ML estimates for materials that may not exist (not simulated directly):

ML-r²SCAN, quasi-harmonic to first order gives B7Na2 (R-3m) a mean linear thermal expansion at 300 K by r2SCAN of 10.2 10⁻⁶/K.

ML-r²SCAN, quasi-harmonic to first order gives HfO8Sr6 (Fm-3m) a mean linear thermal expansion at 300 K by r2SCAN of 10.7 10⁻⁶/K.

ML-DFT (r2SCAN) predicts that La2AlGe (Amm2) has a mean linear thermal expansion at 300 K of 10.8 ppm/K.

ML-r²SCAN, quasi-harmonic to first order gives MoNbV2 (Fm-3m) a mean linear thermal expansion at 300 K by r2SCAN of 7.0 10⁻⁶/K.

ML-DFT (r2SCAN) predicts that Co2AgC (P63/mmc) has a mean linear thermal expansion at 300 K of 13.2 ppm/K.

ML-DFT (r2SCAN) predicts that Ag2Ba5N2 (C2/m) has a mean linear thermal expansion at 300 K of 18.4 ppm/K.

ML-DFT (r2SCAN) predicts that Hf3N4Na (Pm-3m) has a mean linear thermal expansion at 300 K of 7.4 ppm/K.

ML-r²SCAN, quasi-harmonic to first order gives Zn4Re6O19 (I23) a mean linear thermal expansion at 300 K by r2SCAN of 3.9 10⁻⁶/K.

ML-r²SCAN, quasi-harmonic to first order gives Bi6Ga (R-3m) a mean linear thermal expansion at 300 K by r2SCAN of 15.8 10⁻⁶/K.

ML-r²SCAN+U predicts that Ni2SiO4 (Fd-3m) has a mean linear thermal expansion at 300 K of 5.7 ppm/K.

ML-r²SCAN, quasi-harmonic to first order predicts that Al2FeGe (I4mm) has a mean linear thermal expansion at 300 K by r2SCAN of 11.9 10⁻⁶/K.

ML-DFT (r2SCAN) gives Dy3Y4LuS12 (P63/mmc) a mean linear thermal expansion at 300 K of 8.4 ppm/K.